Estimated by a model fitted to DFT

crystal; case; method; remark; transition level below conduction band (+3/+2) [eV]
4H-SiC; K at a C site next to substitutional S on the Si sublattice; ML-HSE06; shallow levels aren't counted; 2.89